| formula | functional | remark | result |
|---|---|---|---|
| Zn0.125Cd0.8125Mg0.0625Se/In0.625Ga0.375As0.375P0.625 on GaSb(001) | ML-HSE06+SOC | this method failed a lab check | conduction band step from Zn₀.₁₂₅Cd₀.₈₁₂₅Mg₀.₀₆₂₅Se to In₀.₆₂₅Ga₀.₃₇₅As₀.₃₇₅P₀.₆₂₅ -0.07 eV |
| Hg0.6875Cd0.3125S0.0625Se0.9375/In0.875Ga0.125As0.125P0.875 on GaSb(001) | ML-HSE06+SOC | this method failed a lab check | conduction band step from Hg₀.₆₈₇₅Cd₀.₃₁₂₅S₀.₀₆₂₅Se₀.₉₃₇₅ to In₀.₈₇₅Ga₀.₁₂₅As₀.₁₂₅P₀.₈₇₅ 0.75 eV |
| Zn₀.₆₂₅Hg₀.₃₇₅Te/MgS₀.₀₆₂₅Se₀.₃₇₅Te₀.₅₆₂₅ heterostructure, pseudomorphic on CdSe₀.₇₅Te₀.₂₅(001) | ML-HSE06+SOC | this method failed a lab check | conduction band step from Hg₀.₃₇₅Zn₀.₆₂₅Te to MgS₀.₀₆₂₅Se₀.₃₇₅Te₀.₅₆₂₅ 0.82 eV |
| CdSe₀.₈₁₂₅S₀.₁₈₇₅/In₀.₂₅Al₀.₅₆₂₅Ga₀.₁₈₇₅As heterostructure, pseudomorphic on GaSb(001) | ML-HSE06+SOC | this method failed a lab check | conduction band step from CdS₀.₁₈₇₅Se₀.₈₁₂₅ to In₀.₂₅Al₀.₅₆₂₅Ga₀.₁₈₇₅As 0.50 eV |
| Ga₀.₈₇₅Al₀.₁₂₅P/AlP₀.₀₆₂₅As₀.₉₃₇₅ heterostructure, pseudomorphic on GaAs(110) | ML-HSE06+SOC | this method failed a lab check | conduction band step from Al₀.₁₂₅Ga₀.₈₇₅P to AlAs₀.₉₃₇₅P₀.₀₆₂₅ -0.02 eV |
| Al₀.₈₁₂₅In₀.₁₈₇₅As/Ga₀.₃₁₂₅Al₀.₆₈₇₅As heterostructure, pseudomorphic on AlAs₀.₀₆₂₅P₀.₉₃₇₅(001) | ML-HSE06+SOC | this method failed a lab check | conduction band step from In₀.₁₈₇₅Al₀.₈₁₂₅As to Al₀.₆₈₇₅Ga₀.₃₁₂₅As 0.15 eV |
| GaP/Ga₀.₁₂₅In₀.₈₇₅As heterostructure, pseudomorphic on GaAs₀.₀₆₂₅Sb₀.₉₃₇₅(001) | ML-HSE06+SOC | this method failed a lab check | conduction band step from GaP to In₀.₈₇₅Ga₀.₁₂₅As -0.33 eV |
| Ga₀.₈₁₂₅Al₀.₁₈₇₅N/In₀.₁₈₇₅Al₀.₀₆₂₅Ga₀.₇₅N heterostructure, pseudomorphic on GaN(10−10) | ML-HSE06+SOC | this method failed a lab check | conduction band step from Al₀.₁₈₇₅Ga₀.₈₁₂₅N to In₀.₁₈₇₅Al₀.₀₆₂₅Ga₀.₇₅N -0.58 eV |
| Ga₀.₀₆₂₅In₀.₉₃₇₅As/In₀.₄₃₇₅Al₀.₅₆₂₅As₀.₂₅P₀.₇₅ heterostructure, pseudomorphic on In₀.₁₂₅Al₀.₈₇₅Sb(001) | ML-HSE06+SOC | this method failed a lab check | conduction band step from In₀.₉₃₇₅Ga₀.₀₆₂₅As to In₀.₄₃₇₅Al₀.₅₆₂₅As₀.₂₅P₀.₇₅ 0.78 eV |
| Ga₀.₀₆₂₅In₀.₉₃₇₅As/Al₀.₅In₀.₅As heterostructure, pseudomorphic on InP(001) | ML-HSE06+SOC | this method failed a lab check | conduction band step from In₀.₉₃₇₅Ga₀.₀₆₂₅As to In₀.₅Al₀.₅As 0.69 eV |
| AlN/Ga₀.₆₂₅In₀.₃₇₅N heterostructure, pseudomorphic on GaN(0001) | ML-HSE06+SOC | this method failed a lab check | conduction band step from AlN to In₀.₃₇₅Ga₀.₆₂₅N -1.58 eV |
| Ga₀.₃₇₅In₀.₆₂₅As/In₀.₁₈₇₅Al₀.₅₆₂₅Ga₀.₂₅As heterostructure, pseudomorphic on GaAs(001) | ML-HSE06+SOC | this method failed a lab check | conduction band step from In₀.₆₂₅Ga₀.₃₇₅As to In₀.₁₈₇₅Al₀.₅₆₂₅Ga₀.₂₅As 0.79 eV |